Estimated by a model fitted to DFT

surrogate r2SCAN+rVV10 gives barium tungstate (101) grown on BaPdS2(010) an ideal work of separation (W_sep) of 0.93 J/m². surrogate r2SCAN+rVV10 predicts that dinickel silicide (101) grown on LaGa2(0001) has an ideal work of separation (W_sep) of 2.93 J/m². surrogate r2SCAN+rVV10 gives Fm-3m Ir2P(110) on F-43m GaP(110) (remark: this method failed a lab check: work of separation) an ideal work of separation (W_sep) of 2.59 J/m². surrogate r2SCAN+rVV10 predicts that zirconium silicon selenide (001) grown on thallium tetrafluoroaluminate (001) (remark: this method failed a lab check: work of separation) has an ideal work of separation (W_sep) of 0.25 J/m². surrogate r2SCAN+rVV10 gives titanium trialuminide (001) grown on iridium triarsenide (100) (remark: this method failed a lab check: work of separation) an ideal work of separation (W_sep) of 2.48 J/m². surrogate r2SCAN+rVV10 gives Fm-3m Rb2O(100) on Fddd RuAl2(111) an ideal work of separation (W_sep) of 1.03 J/m². surrogate r2SCAN+rVV10 gives scandium aluminate (001) grown on cesium hexachloroplumbate(IV) (110) an ideal work of separation (W_sep) of 0.63 J/m². surrogate r2SCAN+rVV10 predicts that Pm-3m TmMg(110) on I4/mcm Nb5Si3(100) has an ideal work of separation (W_sep) of 2.94 J/m². surrogate r2SCAN+rVV10 predicts that the iridium(111)/sodium fluoride (001) (rock salt structure) interface (remark: this method failed a lab check: a work of adhesion's change between two substrates) has a separation work of 0.48 J/m². surrogate r2SCAN+rVV10 gives ruthenium(0001) grown on titanium(0001) an ideal work of separation (W_sep) of 5.84 J/m². surrogate r2SCAN+rVV10 gives zirconium disilicide (010) grown on ditantalum boride (001) an ideal work of separation (W_sep) of 5.4 J/m². surrogate r2SCAN+rVV10 gives calcium(111) grown on gadolinium aluminate (110) (remark: this method failed a lab check: work of separation) an ideal work of separation (W_sep) of 1.35 J/m². surrogate r2SCAN+rVV10 gives strontium fluoride (111) grown on SrMg2Bi2(0001) an ideal work of separation (W_sep) of 0.64 J/m². surrogate r2SCAN+rVV10 gives Pm-3n W(110) on P63/mmc Ho(10-11) an ideal work of separation (W_sep) of 3.9 J/m². surrogate r2SCAN+rVV10 gives P63/mmc NiSb(10-10) on I41/a BaWO4(112) (remark: this method failed a lab check: work of separation) an ideal work of separation (W_sep) of 0.32 J/m². surrogate r2SCAN+rVV10 gives SrMg(110) grown on hexagonal boron nitride (0001) (remark: this method failed a lab check: work of separation) an ideal work of separation (W_sep) of 0.39 J/m². surrogate r2SCAN+rVV10 predicts that nickel diantimonide (101) grown on lithium hydride (100) (remark: this method failed a lab check: work of separation) has an ideal work of separation (W_sep) of 0.43 J/m². surrogate r2SCAN+rVV10 gives vanadium diboride (10-11) grown on barium sulfide (100) (remark: this method failed a lab check: work of separation) an ideal work of separation (W_sep) of 0.7 J/m². surrogate r2SCAN+rVV10 predicts that Pm-3m KHgF3(110) on Pm-3m LaAlO3(110) has an ideal work of separation (W_sep) of 1.88 J/m². surrogate r2SCAN+rVV10 gives the sodium(110)/hafnium monosilicide (111) (FeB structure) interface (remark: this method has passed no lab check, and failed one on pairs that react) a separation work of 1.12 J/m². surrogate r2SCAN+rVV10 gives P4/mmm CuAu(101) on P21/c MoO2(010) an ideal work of separation (W_sep) of 0.88 J/m². surrogate r2SCAN+rVV10 predicts that Pbam Ru5Si3(010) on Pnma PdSi(101) has an ideal work of separation (W_sep) of 3.33 J/m². surrogate r2SCAN+rVV10 gives CuAu(110) grown on fcc cobalt(111) an ideal work of separation (W_sep) of 3.34 J/m². surrogate r2SCAN+rVV10 predicts that titanium trialuminide (001) grown on YPt2(100) has an ideal work of separation (W_sep) of 3.97 J/m².